Learned estimates of DFT results for materials that may not exist (not simulated directly).

## Mg₃B₂N₄ (Pnna, no. 52), (100) face
ML-DFT-r2SCAN results
VBM depth below vacuum: 4.37 eV

## CuMo2O7 (P2/c), (111) surface
ML-r2SCAN+U results
VBM depth below vacuum: 8.21 eV

## In0.4375Ga0.5625As0.375Sb0.625/In0.125Al0.0625Ga0.8125As on InP(001)
ML-HSE06+SOC results
remark: this method failed a lab check
CBM of In₀.₁₂₅Al₀.₀₆₂₅Ga₀.₈₁₂₅As relative to In₀.₄₃₇₅Ga₀.₅₆₂₅As₀.₃₇₅Sb₀.₆₂₅: -0.20 eV

## omega-Hf, gold dissolved at low concentration
ML-DFT-r2SCAN results
E_sol relative to the pure solute element: -0.45 eV

## hexagonal Zr₂N₂S(0001)/orthorhombic Ag₅SbS₄(010) heterojunction
ML-r2SCAN+rVV10 with HSE06 band edges results
VBM of Zr₂N₂S relative to Ag₅SbS₄: -0.19 eV

## tetragonal Cu₂HgSiTe₄(110)/rhombohedral Bi₂Se₃(0001) interface
ML-r2SCAN+rVV10 results
remark: this method failed a lab check
ideal work of separation: 0.26 J/m2

## Ge₂Ir₂PdPtRh₂ (P4̄m2, no. 115)
ML-DFT-r2SCAN results
free-carrier plasma frequency: 4.35 eV

## Na₃BiO(OH)₄·2H₂O (P1̄, no. 2)
ML-DFT-HSE06 results
estimated band gap: 5.21 eV

## Pnma IrSi(010) on Cmcm Sr2Ta2O7(010)
ML-r2SCAN+rVV10 with HSE06 band edges results
remark: this method failed a lab check
electron injection barrier: 0.03 eV

## In₀.₄₃₇₅Ga₀.₅₆₂₅As₀.₁₈₇₅P₀.₈₁₂₅/InAs₁₋ₓPₓ (x = 0.5625) interface, (001) orientation, at the in-plane lattice constant of InP
ML-HSE06+SOC results
remark: this method failed a lab check
VBM of In₀.₄₃₇₅Ga₀.₅₆₂₅As₀.₁₈₇₅P₀.₈₁₂₅ relative to InAs₀.₄₃₇₅P₀.₅₆₂₅: -0.01 eV

## Ti₈NiZn₃ (P4/mmm, no. 123), neutral nickel vacancy (V_Ni), Ni-rich growth conditions
ML-DFT-r2SCAN results
E_form: 1.79 eV

## Cs₂NiO₃ (Cmcm, no. 63)
ML-DFT-r2SCAN results
estimated band gap: 0.41 eV

## Ag₂Pb₂S₃ (C2/m, no. 12), (110) face
ML-DFT-r2SCAN results
VBM depth below vacuum: 4.83 eV

## cubic Nb(100) on rhombohedral BiAlO₃(112̄0)
ML-r2SCAN+rVV10 with HSE06 band edges results
remark: this method failed a lab check
electron injection barrier: 0.81 eV

## melt-quenched amorphous Si₈As₁₉Te₂₇Se₄₆ (at.%)
an ML model of a learned potential results
specific mass: 4.43 g cm⁻³

## Sc₈ZnIn₂GaSe₈ (Cmmm, no. 65)
ML-DFT-r2SCAN results
free-carrier plasma frequency: 2.63 eV

## K₃VTe₄ (I4̄3m, no. 217)
ML-DFT-HSE06 results
estimated band gap: 1.19 eV

## CaY₂Mg₁₄Zn₃Sn (P4/mmm, no. 123)
ML-DFT-r2SCAN results
estimated band gap: 0.00 eV

## Nd₄P₃S (R3̄m, no. 166)
ML-DFT-HSE06 results
remark: 4f levels left out
estimated band gap: 0.00 eV

## RhSCl (C2/m, no. 12)
ML-r2SCAN+rVV10 results
conduction-band effective mass: 0.74 m0

## Ti3Ir on CdSe(0001)
ML-DFT-r2SCAN results
areal energy density of the interface: -0.40 J/m2

## C20H20NiN6O10 (P-1)
ML-DFT-HSE06 results
estimated band gap: 3.57 eV

## Ag₂CdSiTe₄ (I4̄2m, no. 121), substitutional carbon impurity at the silicon site (C_Si)
ML-DFT-HSE06 results
remark: further charges may be stable
ε(0/-) − Ev: 0.68 eV

## Mg₂Ta₅Ge₁₈W₁₂C₃ (P3m1, no. 156), (011̄3) face
ML-DFT-r2SCAN results
work function φ: 4.48 eV

## HgₓZn₁₋ₓTe (x = 0.5625)/InAs interface, (001) orientation, at the in-plane lattice constant of InP
ML-HSE06+SOC results
remark: this method failed a lab check
VBM of Hg₀.₅₆₂₅Zn₀.₄₃₇₅Te relative to InAs: 0.44 eV

## AlAs₁₋ₓPₓ (x = 0.125)/AlAs₁₋ₓSbₓ (x = 0.0625) interface, (001) orientation, at the in-plane lattice constant of In₀.₂₅Al₀.₇₅As
ML-HSE06+SOC results
remark: this method failed a lab check
CBM of AlAs₀.₉₃₇₅Sb₀.₀₆₂₅ relative to AlAs₀.₈₇₅P₀.₁₂₅: 0.09 eV

## Ba₂FeTaO₆ (P2₁/c, no. 14), migration of the oxygen vacancy, ion charge: -2, path: the easiest
ML-r2SCAN+U on a learned potential's paths results
migration barrier: 0.86 eV

## BaₓSr₁₋ₓHfO₃ (x = 0.5)/PbZrO₃ interface, (001) orientation, at the in-plane lattice constant of CaZrO₃
an ML model of a dielectric-dependent hybrid+SOC results
remark: this method failed a lab check
VBM of Ba₀.₅Sr₀.₅HfO₃ relative to PbZrO₃: -1.25 eV

## Ta4SbSe7 (Cm), (011) surface
ML-RPBE results
Ead of C using RPBE: 2.85 eV

## cubic K₂Te(110)/tetragonal Bi₂O₂Se(103) heterojunction, coincidence cell 2
ML-r2SCAN+rVV10 with HSE06 band edges results
VBM of K₂Te relative to Bi₂O₂Se: 0.00 eV

## a-Dy₀.₈Be₀.₂O₁.₄ in contact with Ge
ML-r2SCAN with hybrid band edges results
remark: a learned potential made the glass; this method failed a lab check; 4f levels left out
conduction-band offset ΔEc (barrier for electrons): 2.71 eV

## ScHf(CN₂)₂N (Cc, no. 9)
ML-r2SCAN+rVV10 results
hole effective mass: 1.59 m0